Estimates, from a fitted model

Columns: ML-estimated volume per atom [Å³]; ML-estimated energy of formation [eV/at.]; ML-estimated melting point [K]; ML-estimated shear modulus μ [GPa]
SnTlPO5, 14.6 -2.1 1294 37.4
Au2Sn3V3Yb, 20 -0.33 1371 43.4
IrLa3O, 24 -1.6 1574 30.7
Gd3Si3Ni7, 15.2 -0.71 1596 58
Ga4Y5, 25 -0.68 1484 36.8
SrNi2Ag4P2O10, 12.6 -1.7 1326 32.7
TbAlTeCl4, 29 -2.0 806 10.2
LiCs3S2 [Ibam], 34 -1.3 945 8.1
Li0.5GeCd1.645Zn0.105S4, 23 -0.75 1166 18.6
PtCO4, 12.0 -0.9 948 31.6
Ca7Ge3, 29 -0.66 1522 22.3
Li2BeSi2O6 [Fdd2], 10.3 -3.0 1492 61
LiAsBPt, 13.2 -0.43 1177 42.2
In3Cu3W2B4Pt3, 13.4 -0.20 1460 74
SnMgP2, 25 -0.42 1190 28.4
Hf2Ba3P4O20, 14.4 -3.2 1835 38.1